Machine-learning estimates, not calculations

Within estimated r2SCAN+rVV10, a PrHg(110)/indium niobate (110) stack (remark: this method failed a lab check: work of separation) is found to have a work of separation W_sep of 2.36 J/m^2.

an Y5Ge3(0001)/magnesium(0001) stack was studied in estimated r2SCAN+rVV10, where its work of separation W_sep equals 1.47 J/m^2.

a germanium nitride (10-10)/orthorhombic perovskite barium titanate (010) stack was studied in estimated r2SCAN+rVV10, where its work of separation W_sep equals 1.91 J/m^2.

Within estimated r2SCAN+rVV10, a hexagonal molybdenum ditelluride (0001)/6H silicon carbide (0001)A stack is found to have a work of separation W_sep of 0.61 J/m^2.

a hexagonal cobalt(0001)/FeNi3(110) stack was studied in estimated r2SCAN+rVV10, where its work of separation W_sep equals 4.22 J/m^2.

Pbam Bi2Al4O9(010) on Fm-3m KH(110) was studied in estimated r2SCAN+rVV10, where its work of separation W_sep equals 0.64 J/m^2.

an erbium(10-11)/KLaTe2(10-14) stack was studied in estimated r2SCAN+rVV10 (remark: this method failed a lab check: work of separation), where its work of separation W_sep equals 1.09 J/m^2.

a SrSn(001)/TiRu(100) stack was studied in estimated r2SCAN+rVV10, where its work of separation W_sep equals 2.45 J/m^2.

Within estimated r2SCAN+rVV10, Pnma CoB(001) on Fm-3m YB12(111) is found to have a work of separation W_sep of 5.33 J/m^2.

Within estimated r2SCAN+rVV10, a SrSn2As2(0001)/palladium tetrafluoride (100) stack (remark: this method failed a lab check: work of separation) is found to have a work of separation W_sep of 3.09 J/m^2.

Within estimated r2SCAN+rVV10, a niobium monoboride (001)/nickel(111) stack is found to have a work of separation W_sep of 4.29 J/m^2.

Within estimated r2SCAN+rVV10, a terbium(0001)/PtCoO2(01-12) stack is found to have a work of separation W_sep of 4.15 J/m^2.

a Ti3InN(110)/SrCuAs(10-12) stack was studied in estimated r2SCAN+rVV10 (remark: this method failed a lab check: work of separation), where its work of separation W_sep equals 2.37 J/m^2.

I41md NbAs(001) on Fd-3m Lu2Ti2O7(110) was studied in estimated r2SCAN+rVV10 (remark: this method failed a lab check: work of separation), where its work of separation W_sep equals 2.21 J/m^2.

Within estimated r2SCAN+rVV10, Pm-3m FeRh(100) on R-3c Ni3C(11-23) is found to have a work of separation W_sep of 4.71 J/m^2.

Within estimated r2SCAN+rVV10, Fd-3m LaRh2(110) on P2/c InTaO4(110) (remark: this method failed a lab check: work of separation) is found to have a work of separation W_sep of 2.77 J/m^2.

Within estimated r2SCAN+rVV10, Im-3m Nb(110) on Pm-3m NdHg(110) is found to have a work of separation W_sep of 2.61 J/m^2.

a tin(110)/copper(100) stack was studied in estimated r2SCAN+rVV10, where its work of separation W_sep equals 2.13 J/m^2.

Within estimated r2SCAN+rVV10, a palladium(110)/PrPt2(111) stack is found to have a work of separation W_sep of 4.07 J/m^2.

Within estimated r2SCAN+rVV10, a tungsten mononitride (10-10)/diiridium phosphide (111) stack is found to have a work of separation W_sep of 2.1 J/m^2.

I4/mmm Mn2Au(001) on I4/mcm Zr2Si(001) was studied in estimated r2SCAN+rVV10, where its work of separation W_sep equals 3.44 J/m^2.

Within estimated r2SCAN+rVV10, a palladium(111)/pentamolybdenum trisilicide (101) stack is found to have a work of separation W_sep of 4.63 J/m^2.

Within estimated r2SCAN+rVV10, anti-rutile-type dititanium nitride (110) covered by Cu3Au(111) (remark: this method has passed no lab check, and failed one on pairs that react) is found to have a work of separation W_sep of 3.21 J/m^2.

Within estimated r2SCAN+rVV10, a FeNi3(110)/platinum(100) stack is found to have a work of separation W_sep of 4.74 J/m^2.